# Values estimated by a neural network for real and hypothetical materials (not calculations)

We ran ML-r2SCAN+rVV10 on amorphous Ge59Se30Te11 (remark: a learned potential made the glass) and found that its density is 5.04 g/cm³.
When amorphous Ge0.24Sb0.05Se0.22S0.49 is calculated with ML-r2SCAN+rVV10 (remark: a learned potential made the glass), the density is 3.21 g/cm³.
We ran ML-r2SCAN+rVV10 on amorphous Hf0.66Zr0.24Si0.1O2 (remark: a learned potential made the glass) and found that its density is 7.84 g/cm³.
When amorphous Co0.41Fe0.24La0.09B0.26 is calculated with ML-r2SCAN (remark: a learned potential made the glass), the density is 7.38 g/cm³.
We ran ML-r2SCAN+rVV10 on amorphous Ti49Bi43Hf8 oxide (remark: a learned potential made the glass) and found that its density is 6.81 g/cm³.
When amorphous Si64Pb36 oxide is calculated with ML-r2SCAN+rVV10 (remark: a learned potential made the glass), the density is 4.71 g/cm³.
When amorphous Ga0.24Sb0.35Te0.23S0.18 is calculated with ML-r2SCAN+rVV10 (remark: a learned potential made the glass), the density is 5.26 g/cm³.
We ran ML-r2SCAN on amorphous W0.78Ca0.08P0.08N0.06 (remark: a learned potential made the glass) and found that its density is 14.85 g/cm³.
When amorphous Zr0.48La0.3Al0.22O1.74 is calculated with ML-r2SCAN+rVV10 (remark: a learned potential made the glass), the density is 5.34 g/cm³.
When amorphous Ni0.73W0.23P0.04 is calculated with ML-r2SCAN (remark: a learned potential made the glass), the density is 12.23 g/cm³.
When amorphous In0.64Mg0.18Ga0.1Sn0.08O1.45 is calculated with ML-r2SCAN+rVV10 (remark: a learned potential made the glass), the density is 6.23 g/cm³.
We ran ML-r2SCAN on amorphous Fe0.81Zr0.07B0.12 (remark: a learned potential made the glass) and found that its density is 7.40 g/cm³.
When amorphous silicon aluminum boron oxynitride (Al/(Si+Al+B) = 0.28, B/(Si+Al+B) = 0.16, N/(N+O) = 0.26) is calculated with ML-r2SCAN+rVV10 (remark: a learned potential made the glass), the density is 2.57 g/cm³.
We ran ML-r2SCAN on amorphous K0.49Ni0.37Zr0.14 (remark: a learned potential made the glass) and found that its density is 3.51 g/cm³.
When amorphous Si0.67Hf0.33O2 is calculated with ML-r2SCAN+rVV10 (remark: a learned potential made the glass), the density is 4.25 g/cm³.
We ran ML-r2SCAN+rVV10 on amorphous Ge0.3Sb0.17Te0.22Se0.31 (remark: a learned potential made the glass) and found that its density is 5.24 g/cm³.
We ran ML-r2SCAN+rVV10 on amorphous Sb25Ge8S67 (remark: a learned potential made the glass) and found that its density is 3.49 g/cm³.
We ran ML-r2SCAN+rVV10 on amorphous Ge0.37Si0.25Se0.38 (remark: a learned potential made the glass) and found that its density is 4.18 g/cm³.
We ran ML-r2SCAN+rVV10 on amorphous Ga0.19Co0.06Ge0.36Te0.39 (remark: a learned potential made the glass) and found that its density is 5.47 g/cm³.
When amorphous Sn57Hf43 oxide is calculated with ML-r2SCAN+rVV10 (remark: a learned potential made the glass), the density is 7.77 g/cm³.
We ran ML-r2SCAN on amorphous Fe0.51Co0.25Mg0.24 (remark: a learned potential made the glass) and found that its density is 6.07 g/cm³.
We ran ML-r2SCAN+rVV10 on amorphous Si0.2As0.33Te0.47 (remark: a learned potential made the glass) and found that its density is 4.69 g/cm³.
We ran ML-r2SCAN+rVV10 on amorphous zinc lanthanum oxynitride (La/(Zn+La) = 0.47, N/(N+O) = 0.1) (remark: a learned potential made the glass) and found that its density is 6.01 g/cm³.
We ran ML-r2SCAN+rVV10 on amorphous Si0.81B0.1Al0.09O1.91 (remark: a learned potential made the glass) and found that its density is 2.20 g/cm³.